Surrogate-model predictions

cubic ZrB12 (100) grown on tetragonal Mn2Au (001) by ML-r2SCAN+rVV10 => work of separation 4.1 J/m²
cubic Ta3Al2C (100) grown on ζ-Fe2N-type W2C (111) by ML-r2SCAN+rVV10 => work of separation 5.4 J/m²